Estimates from a network trained on simulations for possibly hypothetical materials (not calculations):

ML-r2SCAN+rVV10 with HSE06 band edges run on Pm-3m SrTiO3(100) on Pnma YF3(010) finished: valence band step from YF3 to SrTiO3 = 3.48 eV
ML-r2SCAN+rVV10 with HSE06 band edges run on rhombohedral ZnSnF6(01-12) grown on columbite CaNb2O6(100) finished: valence band step from CaNb2O6 to ZnSnF6 = -5.21 eV
ML-r2SCAN+rVV10 with HSE06 band edges run on P42/mmc PtS(001) on P-3m1 Ge2As2Te5(0001) finished: valence band step from Ge2As2Te5 to PtS = -0.62 eV
ML-r2SCAN+rVV10 with HSE06 band edges run on orthorhombic KAuO2(010) grown on orthorhombic SiSe2(010) finished: valence band step from SiSe2 to KAuO2 = 1.54 eV
ML-r2SCAN+rVV10 with HSE06 band edges run on P-4m2 AlGaAs2(001) [zincblende (100)] on Pnma ScAlO3(001) finished: valence band step from ScAlO3 to AlGaAs2 = 3.42 eV
ML-r2SCAN+rVV10 with HSE06 band edges run on orthorhombic MgB7(010) grown on hexagonal MoSe2(0001) finished: valence band step from MoSe2 to MgB7 = 0.09 eV
ML-r2SCAN+rVV10 with HSE06 band edges run on orthorhombic BeSiN2(010) grown on monoclinic BiScO3(010) finished: valence band step from BiScO3 to BeSiN2 = 0.21 eV
ML-r2SCAN+rVV10 with HSE06 band edges run on cubic BP(110) grown on tetragonal YPO4(100) finished: valence band step from YPO4 to BP = 3.86 eV
ML-r2SCAN+rVV10 with HSE06 band edges run on brownmillerite Ba2In2O5(100) grown on cubic GaAs(110) finished: valence band step from GaAs to Ba2In2O5 = -0.87 eV
ML-r2SCAN+rVV10 with HSE06 band edges run on orthorhombic SrN6(011) grown on tetragonal Ga2AsP(112) [zincblende (110)], coincidence cell 4 finished: valence band step from Ga2AsP to SrN6 = -2.63 eV
ML-r2SCAN+rVV10 with HSE06 band edges run on cubic CaO(100) grown on monoclinic Pb2O3(100) finished: valence band step from Pb2O3 to CaO = -0.01 eV
ML-r2SCAN+rVV10 with HSE06 band edges run on tetragonal Zr3GeO8(001) grown on rhombohedral RhF3(01-12) finished: valence band step from RhF3 to Zr3GeO8 = -0.55 eV
ML-r2SCAN+rVV10 with HSE06 band edges run on tetragonal InGaP2(100) [zincblende (110)] grown on SiC(100) [F-43m], coincidence cell 2 finished: valence band step from SiC to InGaP2 = 0.97 eV
ML-r2SCAN+rVV10 with HSE06 band edges run on orthorhombic Mg2SiO4(101) grown on tetragonal PbTiO3(100) finished: valence band step from PbTiO3 to Mg2SiO4 = -1.20 eV
ML-r2SCAN+rVV10 with HSE06 band edges run on tetragonal ZnF2(110) grown on cubic GaAs(100), coincidence cell 2 finished: valence band step from GaAs to ZnF2 = -4.78 eV
ML-r2SCAN+rVV10 with HSE06 band edges run on cubic La2O3(110) grown on orthorhombic LaScO3(001), coincidence cell 2 finished: valence band step from LaScO3 to La2O3 = 0.07 eV
ML-r2SCAN+rVV10 with HSE06 band edges run on C2/m SrBi2O4(100) on P42/mnm SnO2(100) finished: valence band step from SnO2 to SrBi2O4 = 2.17 eV
ML-r2SCAN+rVV10 with HSE06 band edges run on cubic GeTe(100) grown on orthorhombic antiperovskite Ba3GeO(010) finished: valence band step from Ba3GeO to GeTe = -0.12 eV
ML-r2SCAN+rVV10 with HSE06 band edges run on spinel ZnAl2S4(100) grown on cubic CaO(100) finished: valence band step from CaO to ZnAl2S4 = -0.67 eV
ML-r2SCAN+rVV10 with HSE06 band edges run on cubic RbCl(110) grown on rhombohedral B(10-11) finished: valence band step from B to RbCl = -4.11 eV
ML-r2SCAN+rVV10 with HSE06 band edges run on tetragonal Cu2CdSnS4(001) grown on cubic GaP(110) finished: valence band step from GaP to Cu2CdSnS4 = 0.46 eV
ML-r2SCAN+rVV10 with HSE06 band edges run on Pnma CaH2(001) on P63/mmc BN(0001) finished: valence band step from BN to CaH2 = 1.70 eV
ML-r2SCAN+rVV10 with HSE06 band edges run on orthorhombic Ag3PS4(100) grown on monoclinic Y2SiO5(10-1) finished: valence band step from Y2SiO5 to Ag3PS4 = 2.04 eV
ML-r2SCAN+rVV10 with HSE06 band edges run on rhombohedral Ba3W2O9(01-12) grown on cubic PbSe(100) finished: valence band step from PbSe to Ba3W2O9 = -3.22 eV